These calculated values have been blurred a little, so none is exact.

In the case of Gd3NbO7(100) [Cmcm]/Ta3N5(001) [Cmcm], the work of separation from approximate r2SCAN+rVV10 is about 3.10 J/m².
Estimated partition energy (inside Si less inside Si0.75Ge0.25) for Te substituting for Ge or Si at the Si/Si0.75Ge0.25(001) interface (1.66×10¹⁴/cm²) (remark: the alloy is an ordered stand-in) (approximate r²SCAN): 0.1 eV.
Method: approximate HSE; property: binding energy (positive if they attract) (between neutral defects); structure: C on Si's site next to interstitial Li in alpha-quartz SiO2 (P3221) (remark: C_Si–Li_i can rearrange into a lower defect); value: 1.55 eV.
The table lists the approximate r2SCAN+rVV10 work of separation for P6/mmm CoSn(10-10) on P-6m2 WC(11-20) as 3.52 J/m².
The predicted binding energy (positive if they attract) (between neutral defects) for Al on Si's site next to interstitial H in diamond cubic Si (Fd-3m), using approximate HSE, is 2.4 eV.
For a Sc vacancy adjacent to the H interstitial (V_{Sc}–H_{i}) in cubic scandia, the approximate HSE binding energy (positive if they attract) (between neutral defects) is 5.23 eV.
Next is Fe in place of Al or In at the interface of In0.5Al0.5As on InP(001) (1.43×10¹⁴ per cm²), where approximate HSE puts the shift of the band offsets (In0.5Al0.5As less InP) at about 0.0 eV.
The short answer is that the approximate HSE transition level above valence band (+2/+1) for a Fe-for-Ga substitution adjacent to interstitial Ga (Fe_{Ga}–Ga_{i}) in gallium nitride (remark: Fe_Ga–Ga_i(+2) has rearranged away from the named sites; Fe_Ga–Ga_i(+1) has rearranged away from the named sites) is about 1.88 eV.
Approximate HSE puts the binding energy (positive if they attract) (between neutral defects) for a B-for-Si substitution adjacent to C on the Si site (BSi–CSi) in 4H-silicon carbide at 0.04 eV.
